These calculated values have been blurred a little, so none is exact.

The segregation energy at the deepest site obtained with approximate r2SCAN for Re dissolved in Ti at 750 K is about -1.0 eV.
For a system consisting of TaN(101̄0) (P6̄2m) deposited on Cu₂CdGeSe₄(103) (I4̄2m) (remark: this method failed a lab check: work of separation), the approximate r2SCAN+rVV10 work of separation is about 2.41 J/m².
The approximate r2SCAN+rVV10 with HSE06 band edges result for the conduction offset (film less substrate) of Te(101̄0) (P3₁21) covered by BeS(110) (F4̄3m) is 1.91 eV.
With the approximate HSE06 functional, the metastable transition level below conduction band (-1/-2) for F on O's site next to a vacancy of Zr in ZrSiO4 (I41/amd) works out to 4.36 eV.
Q: What is the approximate r2SCAN+rVV10 with HSE06 band edges hole barrier for Pm-3m TiIr3(100) on I41/a SrZnF4(001) (remark: this method failed a lab check: a barrier's change between two metals on one substrate)? A: about 4.70 eV.
System: Pb dissolved in Mo at 650 K; functional: approximate r2SCAN; free energy of segregation to grain boundaries: about -1.33 eV.
In the approximate r2SCAN description of the (Hf_In–V_In) defect complex in bixbyite In₂O₃ (Ia3̄) (remark: the host may rearrange around Hf_In–v_In(+1)), the metastable transition level above valence band (+1/0) is 1.44 eV.
Turning to S_As at the Al₀.₂₅Ga₀.₇₅As/GaAs(001) interface (1.56×10¹⁴ atoms/cm²), the approximate HSE06 segregation energy (from the interior of GaAs) amounts to about -0.1 eV.
System: 4H SiC(0001)B covered by GaN(111)A (F4̄3m); functional: approximate r2SCAN+rVV10 with HSE06 band edges; conduction offset (film less substrate): about -1.05 eV.
With approximate HSE06, the metastable transition level below conduction band (0/-1) for Zr on La's site next to interstitial H in hexagonal La2O3 (P-3m1) is about 0.41 eV.
With the approximate r2SCAN+rVV10 with HSE06 band edges functional, the hole barrier from the lower sheet into the upper for PtTeS on TeO2 (remark: this method failed a lab check: barrier for holes) works out to about 0.0 eV.
